Rough figures, taken from calculations and perturbed at random

At the approximate HSE06 level, Mg on Hf's site next to Nb on Hf's site in monoclinic HfO2 in P21/c shows a pair binding energy (Mg_Hf(-2) + Nb_Hf(+1) → Mg_Hf–Nb_Hf(-1)) of 1.03 eV.